Estimates, from a fitted model

Each compound, then its ML-estimated Debye temperature [kelvin]
Ir₅SiB₂ = 305
Co₀.₆₄Pd₀.₃₆ = 381
Nb₃Pd (Pnma, #62) = 317
V₀.₁₈Nb₀.₈₂ (Im3̄m, #229) = 276
GdTi₆Sn₄ = 333
Li₂NiS₂ = 357
CrSnTe₃ = 181
HfTaMn (Im3̄m, #229) = 279
Pd₀.₈₆₄GeRh₀.₂₁₆ (P2₁3, #198) = 288
V0.28Ta0.72 = 255
SrIr₂As₂ = 200
MgGeAs2 = 296
LaIn = 184
NaTl₂ = 120
Rb2PtSb2 = 139
Mn0.904S0.226Sb = 238
AuCo₇ = 372
Cr₂Ta₂Sb₆Si₃P₂ = 268
Y₃Si₄Ni₄ = 417
BaMn2SSe2 = 236
TlBaF3 = 181
As₀.₇Rh₀.₃ = 402
Pt2CeP2 = 260
Co6V6C = 467
YSiIr₂C (Cmcm, #63) = 286
Ga₂Fe₄C₂O₅ = 454
CsRbS4 = 149
Rb₀.₂₁Cs₀.₇₉HoSe₂ = 203
Hf₃CoSb₇ = 272
YMnMo₃ = 323
CsTi₂ = 148
Ca₀.₅Sr₀.₅Zn = 224